Estimates from a network trained on simulations for possibly hypothetical materials (not simulated directly):

[ML-r2SCAN+rVV10] KRbTl2Br8 (space group I-4): effective hole mass = 5 mₑ